## amorphous Sb50Ga12Ge12Se21Te5
an ML model of a learned potential results
dens.: 5.57 g/cm3

## Ti7B12 (Immm)
ML-DFT-r2SCAN results
formation energy from the elements: -1.08 eV/atom

## SiSnH₄Cl₄ (P1, No. 1), (1 1̄ 0)-oriented surface
ML-r2SCAN+rVV10 results
E_vac − E_VBM: 7.14 eV

## cesium silver rhodium telluride Cs₂Ag₂RhTe₃ (P2₁/m, No. 11)
ML-r2SCAN+rVV10 results
predicted VBM–CBM gap: 0.00 eV

## CO (Pca21), at 300 K
ML-r2SCAN+rVV10 results
kL (no isotope scattering): 9.4 W/m·K

## a-Hf–Ta–B–P (51 at.% Hf, 14 at.% Ta, 17 at.% B and 18 at.% P)
ML-DFT-r2SCAN results
remark: a learned potential made the glass
dens.: 12.28 g/cm3

## YB2 on Si(001), with segregated N
ML-DFT-r2SCAN results
specific interfacial energy: 0.48 J/m²

## SnO (001)/BaCu₂O₂ (001) heterostructure
ML-r2SCAN+rVV10 with HSE06 band edges results
Ev(film) - Ev(substrate): 0.66 eV

## TaNbS₄O₁₇ (P1̄, No. 2)
ML-DFT-r2SCAN results
static dielectric constant κ: 10.2

## non-crystalline P₀.₃₇Al₀.₃₅Ca₀.₂₈Ox
ML-r2SCAN+rVV10 results
remark: a learned potential made the glass
dens.: 2.83 g/cm3

## scandium silicide ScSi₂ (I4₁/amd, No. 141), (1 1 2)-oriented surface
ML-DFT-r2SCAN results
work function: 4.19 eV

## non-crystalline Ta₀.₄₇Al₀.₂₈Si₀.₂₅Ox
an ML model of a learned potential results
dens.: 4.75 g/cm3

## NbSb₈TePdSe₄ (Cm, No. 8)
ML-DFT-r2SCAN results
formation energy from the elements: -0.25 eV/atom

## indium niobium oxide InNb₃O₉ (P2₁, No. 4)
ML-DFT-r2SCAN results
predicted VBM–CBM gap: 3.15 eV

## CsCeSiSe4 (P1)
ML-DFT-HSE06 results
predicted VBM–CBM gap: 3.25 eV

## CaBiSbWO₉ (P3̄1c, No. 163)
ML-DFT-r2SCAN results
remark: without LO-TO splitting
ω_max(Γ): 749 cm⁻¹

## strontium magnesium zinc fluoride Sr₄MgZn₇F₂₄ (C2/m, No. 12)
ML-DFT-HSE06 results
electronic part of the relative permittivity (εel): 2.16

## intermetallic CePd₂Sn₃ (Pbcm, No. 57)
ML-DFT-r2SCAN results
resistivity ρ at 300 K: 54 μΩ cm

## Ag (100)/CaMg₂As₂ (0001) stack
ML-r2SCAN+rVV10 with HSE06 band edges results
remark: this method failed a lab check
φBn: 1.03 eV

## intermetallic PrMnZn₄ (Pmma, No. 51)
ML-DFT-r2SCAN results
plasma energy ħω_p: 2.66 eV

## LaGa₀.₇₅Sc₀.₂₅O₃/PbTiO₃ on NdGaO₃(001)
an ML model of a dielectric-dependent hybrid + spin-orbit coupling results
remark: this method failed a lab check
Ev(first layer) - Ev(second layer): -1.31 eV

## GaSi₃C₃N (Pm, No. 6)
ML-DFT-r2SCAN results
static dielectric constant κ: 10.1

## KAuIn2S4 (P-3m1)
ML-DFT-HSE06 results
electronic part of the relative permittivity (εel): 5.50

## amorphous Zn70Hf19Ag11 oxide
ML-r2SCAN+rVV10 results
remark: a learned potential made the glass
dens.: 6.83 g/cm3